an ML model of a learned potential predicts that non-crystalline germanium-silicon-arsenic-selenium-sulfur (12 at.% Ge, 16 at.% Si, 13 at.% As, 20 at.% Se and 39 at.% S) has a mass density ρm of 2.79 g/cm3. ML-HSE06+SOC gives the junction between Sn and GaP on AlAs(110) (remark: this method failed a lab check) a VBO (Sn − GaP) of 1.05 eV.